A fitted model's guesses (not simulated directly):

| compound | method | remark | electron injection barrier [eV] |
|---|---|---|---|
| ZrRu$_{2}$ deposited on Ge(100) | ML-r2SCAN with HSE06 band edges | this method failed a lab check | 0.4 |
| Hf$_{2}$Si deposited on GaP(110) | ML-r2SCAN with HSE06 band edges | this method failed a lab check | 1.1 |
| Pt$_{3}$Pb deposited on Ga$_{2}$AsP(110) | ML-r2SCAN with HSE06 band edges | this method failed a lab check | 1.2 |
| Ni$_{2}$P deposited on AlGaN$_{2}$(000-1) | ML-r2SCAN with HSE06 band edges | this method failed a lab check | 1.7 |
| ScAu deposited on AlGaN$_{2}$(000-1) | ML-r2SCAN with HSE06 band edges | this method failed a lab check | 1.5 |
| YZn deposited on AlGaN$_{2}$(000-1) | ML-r2SCAN with HSE06 band edges | this method failed a lab check | 1.8 |
| Mo$_{2}$B deposited on H-terminated diamond(111) | ML-r2SCAN with HSE06 band edges | this method failed a lab check | 4.6 |
| Ta$_{3}$Au deposited on Si(100), with Ag segregated at the interface | ML-r2SCAN with HSE06 band edges | this method failed a lab check | 0.4 |
| Hf5Sn3 on GaN(000-1) | ML-r2SCAN with HSE06 band edges | this method failed a lab check | 0.9 |
| Ni$_{2}$In$_{3}$ deposited on H-terminated diamond(110) | ML-r2SCAN with HSE06 band edges | this method failed a lab check | 4.9 |
| Ir$_{2}$Si deposited on β-Ga$_{2}$O$_{3}$(100) | ML-r2SCAN with HSE06 band edges | this method failed a lab check | 0.5 |
| Li deposited on AlGaN$_{2}$(000-1) | ML-r2SCAN with HSE06 band edges | this method failed a lab check | 1.8 |
| ZrBi on GaN(0001) | ML-r2SCAN with HSE06 band edges | this method failed a lab check | 0.5 |
| Ni$_{2}$Si deposited on AlGaN$_{2}$(0001) | ML-r2SCAN with HSE06 band edges | this method failed a lab check | 1.9 |
| CuAl on InAs(001) | ML-r2SCAN with HSE06 band edges | this method failed a lab check | -0.5 |
| IrTe$_{2}$ deposited on CdZnTe$_{2}$(110) | ML-r2SCAN with HSE06 band edges | this method failed a lab check | 1.0 |
| TiIr$_{3}$ deposited on InAlAs$_{2}$(110) | ML-r2SCAN with HSE06 band edges | this method failed a lab check | 0.5 |
| NbCrN on N-terminated diamond(001) | ML-r2SCAN with HSE06 band edges | this method failed a lab check | 3.5 |
| Ag3Sn on GaN(000-1) | ML-r2SCAN with HSE06 band edges | this method failed a lab check | 2.0 |
| TiAl deposited on Ge(111) | ML-r2SCAN with HSE06 band edges | this method failed a lab check | 0.5 |
| VPd$_{2}$ deposited on 4H-SiC(0001) | ML-r2SCAN with HSE06 band edges | this method failed a lab check | 1.5 |
| Pd deposited on diamond(111) | ML-r2SCAN with HSE06 band edges | this method failed a lab check | 4.1 |
| VPt$_{3}$ deposited on SiGe(110) | ML-r2SCAN with HSE06 band edges | this method failed a lab check | 0.8 |
| GdSi deposited on AlGaN$_{2}$(10-10) | ML-r2SCAN with HSE06 band edges | this method failed a lab check; 4f levels left out | 1.7 |